The numbers that follow are not calculations or measurements: all are machine-learned estimates of what the specified method would give. Some random noise has been added.

Result for ScB₂(101̄1) covered first with an amount of N equivalent to 3/4 ML and then with Ca(111) (remark: this method has passed no lab check, and failed one on pairs that react), surrogate r2SCAN+rVV10 level, relaxed work of separation (impurity left on the energetically preferred surface): about 2.6 J/m^2.
We consider a single Al interstitial bound to a vacancy with two Zn on neighbouring lattice sites in Si, for which the surrogate HSE06 sequential binding energy (energy with which the preformed neutral cluster holds one further neutral interstitial) is about 4.10 eV.
Next is the interface between In(101) and β-gallia-type Al₂O₃(100) containing 11.5 atoms/nm² of S (remark: not checked against measurements), where surrogate r²SCAN puts the work of separation after relaxation at 0.1 J/m^2.
For a system consisting of Sn(100)/W-ended WC(0001) with Mg impurities at 1.1e15 cm⁻² between film and substrate (remark: not checked against measurements), the surrogate r²SCAN work of separation (relaxed, with the impurity staying on whichever surface gives the lower energy) is 1.5 J/m^2.
With exchange and correlation described by surrogate r²SCAN, the interfacial work of separation for Ag(111) in contact with Al-ended Ti₂AlC(0001) across an interface containing Ti at 1/4 monolayer coverage (remark: not checked against measurements) is about 2.0 J/m^2.
For W at an interstitial site at the interface of Ru (hcp) on Si(111) (remark: an idealized interface), the dopant segregation energy expected from surrogate r²SCAN is about -2.30 eV.
